# A fitted model's guesses (not simulated directly)

According to ML-r2SCAN+rVV10, a Fm-3m LiF(100)/F-43m GaP(110) stack (remark: this method failed a lab check) has a separation work of 0.22 J m-2. According to ML-r2SCAN+rVV10, a R-3m CuInO2(01-12)/Fm-3m NaF(100) stack (remark: this method failed a lab check) has a separation work of 0.60 J m-2. According to ML-r2SCAN+rVV10, Pm-3m Ni3Ge(110) on P2/c ScNbO4(110), fit 2 (remark: this method failed a lab check) has a separation work of 1.78 J m-2. At the ML-r2SCAN+rVV10 level, a P6/mmm YSi2(11-20)/R-3c LaAlO3(11-20) stack (remark: this method failed a lab check) shows a separation work of 1.17 J m-2. According to ML-r2SCAN+rVV10, a Fm-3m LiF(100)/F-43m NbFeSb(100) stack, coincidence cell 2 (remark: this method failed a lab check) has a separation work of 0.53 J m-2. According to ML-r2SCAN+rVV10, Fm-3m KI(110) on I-4 Hg2GeSe4(001) (remark: this method failed a lab check) has a separation work of 0.33 J m-2. At the ML-r2SCAN+rVV10 level, Fm-3m CdO(100) on P4mm BaTiO3(100) (remark: this method failed a lab check) shows a separation work of 1.72 J m-2. At the ML-r2SCAN+rVV10 level, a Fm-3m Ni(100)/P63/mmc Ru(0001) stack (remark: this method failed a lab check) shows a separation work of 5.38 J m-2. At the ML-r2SCAN+rVV10 level, a C2/m Nb2Se(001)/I4/mmm MoSi2(001) stack (remark: this method failed a lab check) shows a separation work of 1.67 J m-2. At the ML-r2SCAN+rVV10 level, Im-3m Nb(100) on Pnma Sn2S3(101) (remark: this method failed a lab check) shows a separation work of 3.47 J m-2. According to ML-r2SCAN+rVV10, a P63/mmc ZrNi3(10-11)/I-42d CuGaSe2(101) stack (remark: this method failed a lab check) has a separation work of 2.39 J m-2. At the ML-r2SCAN+rVV10 level, an I-42d CuAlS2(110)/Fm-3m ZrO2(111) stack, coincidence cell 2 (remark: this method failed a lab check) shows a separation work of 1.11 J m-2. According to ML-r2SCAN+rVV10, Fm-3m CsF(100) on P-31m Ta2N(10-10) (remark: this method failed a lab check) has a separation work of 1.28 J m-2. According to ML-r2SCAN+rVV10, a Pnma CaTiO3(100)/F-43m CdS(110) stack (remark: this method failed a lab check) has a separation work of 0.82 J m-2. At the ML-r2SCAN+rVV10 level, P63/mcm Hf5Al3N(10-10) on P63mc AlN(10-10) (remark: this method failed a lab check) shows a separation work of 2.59 J m-2. At the ML-r2SCAN+rVV10 level, a Pm-3m ScPd3(110)/I41/amd YPO4(100) stack (remark: this method failed a lab check) shows a separation work of 1.24 J m-2. According to ML-r2SCAN+rVV10, a Fm-3m CaF2(111)/Fm-3m Cu(111) stack (remark: this method failed a lab check) has a separation work of 0.63 J m-2. According to ML-r2SCAN+rVV10, an I4/mmm Mn2Au(001)/Fd-3m C(100) stack (remark: this method failed a lab check) has a separation work of 4.20 J m-2. According to ML-r2SCAN+rVV10, a Pn-3m SiC2N4(100)/I4/mmm TiAl3(101) stack (remark: this method failed a lab check) has a separation work of 1.95 J m-2. At the ML-r2SCAN+rVV10 level, a P4/mmm MnAl(001)/R-3m Bi2Te3(0001) stack (remark: this method failed a lab check) shows a separation work of 1.49 J m-2. At the ML-r2SCAN+rVV10 level, a F-43m SiGe(110)/P6/mmm CoSn(10-10) stack (remark: this method failed a lab check) shows a separation work of 2.53 J m-2. At the ML-r2SCAN+rVV10 level, a P21/c MoO2(10-1)/Pna21 ZnSiN2(010) stack (remark: this method failed a lab check) shows a separation work of 1.95 J m-2. According to ML-r2SCAN+rVV10, a R-3m Ti8C5(01-12)/Fm-3m HoTe(100) stack (remark: this method failed a lab check) has a separation work of 1.67 J m-2. According to ML-r2SCAN+rVV10, an I4/mmm Ca4Sb2O(001)/Pnma Sr2Si(001) stack (remark: this method failed a lab check) has a separation work of 0.82 J m-2. According to ML-r2SCAN+rVV10, a Fm-3m KH(100)/P63/mmc YSF(10-10) stack (remark: this method failed a lab check) has a separation work of 0.29 J m-2. According to ML-r2SCAN+rVV10, I4/mmm WSi2(001) on C2/m As2Te3(001) (remark: this method failed a lab check) has a separation work of 1.35 J m-2. According to ML-r2SCAN+rVV10, a Fm-3m Cs2ZrCl6(110)/Pnma LaRhO3(001) stack (remark: this method failed a lab check) has a separation work of 0.64 J m-2. At the ML-r2SCAN+rVV10 level, a P-3m1 MgI2(01-11)/R3m GeTe(11-20) stack, coincidence cell 2 (remark: this method failed a lab check) shows a separation work of 0.30 J m-2. According to ML-r2SCAN+rVV10, an I41/amd LuVO4(100)/P42/nmc RuS2(100) stack (remark: this method failed a lab check) has a separation work of 0.79 J m-2. According to ML-r2SCAN+rVV10, a Pmmn CuTe(001)/P63/mmc Ti2AlN(0001) stack (remark: this method failed a lab check) has a separation work of 2.38 J m-2. According to ML-r2SCAN+rVV10, an I4/mcm AgAuF4(100)/Cm InGa3N4(010) [wurtzite (11-20)] stack (remark: this method failed a lab check) has a separation work of 1.73 J m-2. At the ML-r2SCAN+rVV10 level, a Fm-3m VN(100)/Fd-3m LiGa(100) stack (remark: this method failed a lab check) shows a separation work of 1.33 J m-2.